Rough figures, taken from calculations and perturbed at random

crystal	space group	case	theory	donor level (+1/0) below E_c [eV]
monoclinic HfO2	P21/c	Al on Hf's site next to interstitial H	approximate HSE06	4.72